BaAlN₃ in P2₁/c | ML-DFT (r2SCAN) | electron Frohlich coupling: 3.1